crystal & space group & system & method & result \\
\hline
trigonal SbCoSeO$_6$ & P$\bar{3}$1c, trigonal & temperature: 300 K & ML-r2SCAN+U & κ$_L$ (isotopically pure) 13.9 W/mK \\
AmFeO3 & Pnma & at 300 K & ML-r2SCAN+U & κ$_L$ (isotopically pure) 5.2 W/mK \\
La2Y4O9 & Ia-3 & at 300 K & ML-r2SCAN & κ$_L$ (isotopically pure) 6.5 W/mK \\
orthorhombic CoPtAsO$_6$ & C222, orthorhombic & temperature: 300 K & ML-r2SCAN+U & κ$_L$ (isotopically pure) 19.7 W/mK \\
MgPtMoO6 & P2/c & at 300 K & ML-r2SCAN & κ$_L$ (isotopically pure) 8.7 W/mK \\
orthorhombic Cs$_3$BiTe$_3$ & Pnma, orthorhombic & temperature: 300 K & ML-r2SCAN+rVV10 & κ$_L$ (isotopically pure) 0.252 W/mK \\
In10AgPdPt5S21 & P1 & - & ML-r2SCAN & average LTC at 300 K excluding isotope scattering, from r2SCAN Boltzmann transport calculations 1.59 W/mK \\
trigonal SrAs$_2$O$_6$ & P$\bar{3}$1m, trigonal & temperature: 300 K & ML-r2SCAN & κ$_L$ (isotopically pure) 13.5 W/mK \\
tetragonal Ti$_2$Pd$_2$AlSb & I$\bar{4}$2d, tetragonal & temperature: 300 K & ML-r2SCAN & κ$_L$ (isotopically pure) 13.5 W/mK \\
rhombohedral Cs$_3$Ag$_3$P$_2$ & R$\bar{3}$m, rhombohedral & - & ML-r2SCAN+rVV10 & average LTC at 300 K excluding isotope scattering, from r2SCAN Boltzmann transport calculations 0.65 W/mK \\
Ca3Al6Ge7Te2N16 & Pmn21 & at 300 K & ML-r2SCAN & κ$_L$ (isotopically pure) 9.9 W/mK \\
Sn3TeSe2 & Pnma & at 300 K & ML-r2SCAN+rVV10 & κ$_L$ (isotopically pure) 1.11 W/mK \\
Tl2LuSc5S10 & Pm & - & ML-r2SCAN & average LTC at 300 K excluding isotope scattering, from r2SCAN Boltzmann transport calculations 0.97 W/mK \\
monoclinic VON & P2$_1$/c, monoclinic & temperature: 300 & ML-r2SCAN & average LTC at 300 K excluding isotope scattering, from r2SCAN Boltzmann transport calculations 15.6 W/mK \\
H2C3S2BrN2 & Cm & at 300 K & ML-r2SCAN & κ$_L$ (isotopically pure) 1.35 W/mK \\
monoclinic Zn$_{12}$Ti$_{23}$SnO$_{60}$ & Cm, monoclinic & temperature: 300 K & ML-r2SCAN & κ$_L$ (isotopically pure) 4.3 W/mK \\